Surrogate-model predictions

indium(101) on potassium tantalate (110) was studied in estimated r²SCAN+rVV10 (remark: this method failed a lab check: a work of adhesion's change between two substrates), where its W_sep equals 0.62 J m-2.
the NbRu(101)/silver subfluoride (01-11) interface was studied in estimated r²SCAN+rVV10, where its W_sep equals 2.82 J m-2.
Within estimated r²SCAN+rVV10, the cesium fluoride (100)/YCuO2(11-20) interface is found to have a W_sep of 0.91 J m-2.
Within estimated r²SCAN+rVV10, the molybdenum(111)/ScPd3(110) interface is found to have a W_sep of 4.34 J m-2.